Surrogate-model predictions

Calculations on the Li-Li pair (Li<sub>Hf</sub>–Li<sub>Hf</sub>) in HfO<sub>2</sub> (Pca2<sub>1</sub>) with ML-estimated HSE06 yield a binding energy ((Li<sub>Hf</sub>-Li<sub>Hf</sub>)<sup>1-</sup> formed from Li<sub>Hf</sub><sup>1-</sup> + Li<sub>Hf</sub><sup>0</sup>, positive = bound) of 1.63 eV.
Calculations on the vacancy-Lu pair (Va<sub>B</sub>–Lu<sub>B</sub>) in hexagonal BN with estimated HSE06 yield a binding energy ((Lu<sub>B</sub>-Va<sub>B</sub>)<sup>1+</sup> formed from Lu<sub>B</sub><sup>1+</sup> + Va<sub>B</sub><sup>0</sup>, positive = bound) of 4.41 eV.
With ML-estimated r2SCAN, we obtain for Br interstitial migration in rutile SnO<sub>2</sub> (q=+1) a migration barrier of 0.53 eV.
Calculations on diffusion of the H<sub>C</sub>-Va<sub>C</sub> complex in 3C-SiC (q=-1) with ML-r2SCAN yield a migration barrier of 3.38 eV.
With surrogate HSE06, we obtain for La on Al's site next to Zn on Al's site in wurtzite AlN (P63mc) (remark: shallow levels aren't counted) a (1+/0) donor level above the valence band of 0.49 eV.
Calculations on the Si-La pair (Si<sub>Zr</sub>–La<sub>Zr</sub>) in HfZrO<sub>4</sub> (Pc) (an ordered alloy) with ML-estimated HSE06 yield a binding energy ((La<sub>Zr</sub>-Si<sub>Zr</sub>)<sup>3-</sup> formed from La<sub>Zr</sub><sup>1-</sup> + Si<sub>Zr</sub><sup>2-</sup>, positive = bound) of 0.04 eV.
Calculations on Fe on Zn's site next to S on O's site in wurtzite ZnO (P63mc) with ML-predicted HSE06 yield a binding energy ((Fe<sub>Zn</sub>-S<sub>O</sub>)<sup>1+</sup> formed from Fe<sub>Zn</sub><sup>1+</sup> + S<sub>O</sub><sup>0</sup>, positive = bound) of 0.14 eV.
With ML-estimated HSE06, we obtain for Be on C's site next to Be on C's site in C (Fd-3m) (remark: shallow levels aren't counted) an acceptor ionization energy (0/1−) of 1.9 eV.
With estimated HSE06, we obtain for the Cl-P pair (Cl<sub>i</sub>–P<sub>N</sub>) in hexagonal GaN (remark: shallow levels aren't counted) an acceptor ionization energy (0/1−) of 2.62 eV.
Calculations on the Nb-Nb pair (Nb<sub>Mo</sub>–Nb<sub>Mo</sub>) in 2H-MoS<sub>2</sub> with surrogate HSE06 yield a binding energy (E<sub>F</sub> = E<sub>v</sub> + E<sub>g</sub>/2, positive = bound) of -0.53 eV.
With ML-predicted HSE06, we obtain for the H-Y pair (H<sub>i</sub>–Y<sub>Al</sub>) in sapphire (Al<sub>2</sub>O<sub>3</sub>) a binding energy (p-type limit, E<sub>F</sub> = E<sub>v</sub>, positive = bound) of -0.09 eV.
Calculations on Nb on Ga's site next to S on Sb's site in zinc-blende GaSb (F-43m) with surrogate HSE06 yield a binding energy (p-type limit, E<sub>F</sub> = E<sub>v</sub>, positive = bound) of 0.35 eV.